Estimates, from a fitted model

Table. ML-estimated formation enthalpy [eV/atom].
Ho5P3 is -1.4
CsRb2CaF5 is -3.4
TiCuMoO5 is -2.2
ErNbO4 is -3.5
(OCl4)2SnBr6 is -0.41
K2Sn2I3Br3 is -1.1
La5Ru2 is -0.27
YbGaO3 [Pnma] is -3.0
V2P4O15 is -2.4
NaBrO2 is -0.76
GdErZrO5 is -3.8
HoBrO is -3.3
Ba3Fe2O6 is -2.5
V2S2O3 is -1.8
NbAl1.75Cu0.25 is -0.42
Pt2Rh3 is -0.02
CsIBr2 is -1.2
Nb4.4838Ta0.2862Te4 is -0.45
MnFe is -0.03
TiC2 is -0.37
AlIr2Pb is -0.36
Rb2HfI6 is -1.4
EuC4ClO10 [#180] is -1.6
Rb4ZnPd2Cl10 is -1.6
La3AsO3 is -3.2
Al0.0371Ga0.8899Te is -0.53
BrLiO3 [#160] is -0.73
ZnPbI4 is -0.64
BaSn2Cl6 is -1.7
Co0.2Ni0.8As2.92 [#204] is -0.20
Ca6Au5N11 is -0.37
SiSnO4 is -2.5